Ca3Au on Si(111)
functional: ML-DFT (r2SCAN)
interface energy: -0.08 J/m²

Mg6RuSn in P4/mmm
functional: ML-DFT (r2SCAN)
plasma frequency: 4.52 eV

Ti4SiB in P4/mcc, (111) surface
functional: ML-DFT (r2SCAN)
work function: 3.58 eV

NiIn6Sb2 in P-62m
functional: ML-r2SCAN+rVV10
plasma frequency: 4.93 eV

C9H8N2S in P43
functional: ML-DFT (r2SCAN)
remark: without LO-TO splitting
highest zone-center phonon: 3253 cm-1

NaZn3GaS5 (sodium zinc gallium sulfide) in P2_12_12_1, orthorhombic
functional: ML-r2SCAN+rVV10
hole mass: 1.41 m_e

Si0.72Ca0.2P0.08O1.84 glass
functional: ML-r2SCAN+rVV10
remark: a learned potential made the glass
Young's modulus: 62 GPa

TbNaSb2S6(101) surface in P-1, triclinic, from the bulk band edges
functional: ML-hybrid DFT (HSE06)
remark: 4f levels left out
ionization potential: 5.50 eV

MgTiO3(0001) on a CoSi2(110) substrate, lattice match 3
functional: ML-r2SCAN+rVV10
remark: this method failed a lab check
work of separation: 0.74 J/m²

NdTe(100) on YAlO3(100)
functional: ML-r2SCAN+rVV10 with HSE06 band edges
remark: this method failed a lab check; 4f levels left out
electron barrier: 2.31 eV

Zr3Au2Sb4 (zirconium gold antimonide) in C2/m, monoclinic, (010)-oriented surface
functional: ML-r2SCAN+rVV10
surface energy: 1.04 J/m2

YHf2WRe5 in Cmcm, neutral Y vacancy, Y-rich
functional: ML-DFT (r2SCAN)
formation energy: 4.70 eV

RbF(100) on a CoSb3(110) substrate
functional: ML-r2SCAN+rVV10
remark: this method failed a lab check
work of separation: 0.30 J/m²

Hg0.3125Mg0.6875Se/In0.875Al0.125As0.5P0.5 on GaSb(001)
functional: ML-HSE06 + spin-orbit coupling
remark: this method failed a lab check
electron barrier from the first layer into the second: -0.15 eV

HfCu2Os2I14 in C2/c, (110) surface, from the bulk band edges
functional: ML-r2SCAN+rVV10
ionization potential: 5.85 eV

Se0.41As0.36Ge0.13Te0.1 glass
functional: an ML model of a learned potential
density: 4.39 g/cm³

Y2O3(110) on a ferroelectric orthorhombic ZrO2(210) substrate
functional: ML-r2SCAN+rVV10
remark: this method failed a lab check
work of separation: 2.73 J/m²

Cs2CdBi2PbS9 in I-42m
functional: ML-DFT (r2SCAN)
bulk modulus: 24.0 GPa

Mn-Co-Ni-Ga compound MnCoNiGa in F-43m, cubic
functional: ML-DFT (r2SCAN)
estimated band gap: 0.00 eV

BiMgVO5 (bismuth magnesium vanadium oxide) in P2_1/c, monoclinic, interstitial H atom
functional: ML-hybrid DFT (HSE06)
remark: further charges may be stable
transition level above valence band (+1/0): 2.86 eV

ZnCd2Te2Se(110) surface in Cmc2_1, orthorhombic, from the bulk band edges
functional: ML-hybrid DFT (HSE06)
ionization potential: 5.86 eV

MgAg5Ni4 in P-1
functional: ML-DFT (r2SCAN)
shear modulus: 41.4 GPa

Gd4Hf7W3O29 (gadolinium hafnium tungsten oxide) in P-1, triclinic
functional: ML-hybrid DFT (HSE06)
estimated band gap: 4.27 eV

PdHg2Tl4I2Br4(02-3) surface in P-1, triclinic, from the bulk band edges
functional: ML-r2SCAN+rVV10
ionization potential: 5.56 eV

LuGeTe3 (2L)
functional: ML-r2SCAN+rVV10
remark: this method failed a lab check
work of separation: 0.281 J/m²

B2H8Mn2N2Pt2 in Pbca, orthorhombic
functional: ML-r2SCAN+rVV10
electron effective mass: 0.86 m_e

YGdK2Se4O16 in P3m1, trigonal
functional: ML-DFT (r2SCAN)
bulk modulus: 33.9 GPa

crystalline Ag3Ti on amorphous HfO2
functional: ML-DFT (r2SCAN)
remark: a learned potential made the glass; this method failed a lab check
effective work function: 3.89 eV

TiSnTe (titanium tin telluride) in P4/nmm, tetragonal
functional: ML-r2SCAN+rVV10
shear modulus: 51 GPa

Cs4BrF3 in Cmmm, F and Br on each other's sites, charge: 0
functional: ML-r2SCAN+rVV10
energy to exchange two nearby atoms: 0.95 eV

MgSb2S4 in P-42m, Sb on Mg's site
functional: ML-hybrid DFT (HSE06)
remark: further charges may be stable
transition level above valence band (+1/0): 1.51 eV

SnSeS(101) surface in C2/m, monoclinic
functional: ML-r2SCAN+rVV10
surface energy: 0.29 J/m2